Estimates for ideal, clean interfaces

TiTe2(0001) [P-3m1]/Pt3Si(11-1) [C2/m] interface | surrogate r2SCAN+rVV10 | work of separation: 1.12 J/m²
P213 PtAl(110) on P63/mmc Be(0001) | surrogate r2SCAN+rVV10 | work of separation: 3.1 J/m²
Cmcm ScSi(010) on Pnma TiSi(110) | surrogate r2SCAN+rVV10 | work of separation: 2.11 J/m²
Zr2Ni(101) [I4/mcm]/Au(111) [Fm-3m] interface | surrogate r2SCAN+rVV10 | work of separation: 3.78 J/m²
I4/mcm Fe2B(001) on P4/nmm InBi(001) | surrogate r2SCAN+rVV10 | work of separation: 1.37 J/m²
CaHBr(001) [P4/nmm]/CaMoO4(001) [I41/a] interface | surrogate r2SCAN+rVV10 | work of separation: 0.43 J/m²
ScSe(100) [Fm-3m]/TiO2(112) [I41/amd] interface | surrogate r2SCAN+rVV10 (remark: this method failed a lab check: work of separation) | work of separation: 1.59 J/m²
ThRh3(100) [Pm-3m]/Co(10-10) [P63/mmc] interface | surrogate r2SCAN+rVV10 | work of separation: 4.04 J/m²
F-43m BeTe(111)A on P-3m1 CaZn2P2(0001) | surrogate r2SCAN+rVV10 | work of separation: 0.92 J/m²
Lu(10-11) [P63/mmc]/TaSe3(10-1) [P21/m] interface | surrogate r2SCAN+rVV10 | work of separation: 3.04 J/m²
Pm-3m TiIr3(100) on Cmcm BaCu4S3(010) | surrogate r2SCAN+rVV10 (remark: this method failed a lab check: work of separation) | work of separation: 2.25 J/m²
PtAl(111) [P213]/Sc2O2S(0001) [P63/mmc] interface | surrogate r2SCAN+rVV10 (remark: this method failed a lab check: work of separation) | work of separation: 1.16 J/m²
Ni3S2(10-11) [R32]/In4Se3(100) [Pnnm] interface | surrogate r2SCAN+rVV10 (remark: this method failed a lab check: work of separation) | work of separation: 1.02 J/m²
LaNi2(100) [Fd-3m]/Y3TaO7(010) [C2221] interface | surrogate r2SCAN+rVV10 (remark: this method failed a lab check: work of separation) | work of separation: 2.19 J/m²
Fm-3m MgO(100) on Fm-3m KBr(100) | surrogate r2SCAN+rVV10 | work of separation: 0.26 J/m²
Pm-3m ZrRh3(110) on Pm-3m HfIr3(111) | surrogate r2SCAN+rVV10 | work of separation: 4.56 J/m²
P21/m PbTi3O7(001) on P-3m1 Sm2O2S(0001) | surrogate r2SCAN+rVV10 | work of separation: 1.86 J/m²
P63/mmc InSe(0001) on P4/nmm AgLaOS(001) | surrogate r2SCAN+rVV10 | work of separation: 0.59 J/m²
NdGa2(10-11) [P6/mmm]/PrCd(100) [Pm-3m] interface | surrogate r2SCAN+rVV10 | work of separation: 2.29 J/m²
MnPt(101) [P4/mmm]/LaSn3(100) [Pm-3m] interface | surrogate r2SCAN+rVV10 | work of separation: 2.4 J/m²
Pnma LaAsTe(001) on I41/amd TaBO4(110) | surrogate r2SCAN+rVV10 | work of separation: 1.09 J/m²
RbLuSe2(10-14) [R-3m]/Mg3Sb2(0001) [P-3m1] interface | surrogate r2SCAN+rVV10 | work of separation: 0.76 J/m²
Ni(111) [Fm-3m]/BaSnO3(110) [Pm-3m] interface | surrogate r2SCAN+rVV10 (remark: this method failed a lab check: work of separation) | work of separation: 1.96 J/m²
LaCu2(0001) [P6/mmm]/PdGe(011) [Pnma] interface | surrogate r2SCAN+rVV10 | work of separation: 2.36 J/m²
Pm-3m LaSn3(100) on Fm-3m HfN(100) | surrogate r2SCAN+rVV10 | work of separation: 1.66 J/m²
RuAl(110) coating on BaO-terminated BaZrO3(001) | surrogate r2SCAN+rVV10 (remark: this method failed a lab check: a work of adhesion's change between two substrates) | work of separation: 0.98 J/m²
Nb3Al2C(100) [P4132]/TbTe(100) [Fm-3m] interface | surrogate r2SCAN+rVV10 | work of separation: 1.74 J/m²
Pb(111) coating on MoN(10−11) | surrogate r2SCAN+rVV10 (remark: this method has passed no lab check, and failed one on pairs that react) | work of separation: 1.65 J/m²
Ti3AlC2(0001) [P63/mmc]/Hf2Si(101) [I4/mcm] interface | surrogate r2SCAN+rVV10 | work of separation: 3.69 J/m²
Fd-3m SrPd2(111) on Pnma LaGaO3(110) | surrogate r2SCAN+rVV10 (remark: this method failed a lab check: work of separation) | work of separation: 1.68 J/m²
CoSi2(111) [Fm-3m]/NbGe2(0001) [P6222] interface | surrogate r2SCAN+rVV10 | work of separation: 2.78 J/m²
Pmmn Cu3Sn(021) on P6/mmm LaGa2(0001) | surrogate r2SCAN+rVV10 | work of separation: 2.36 J/m²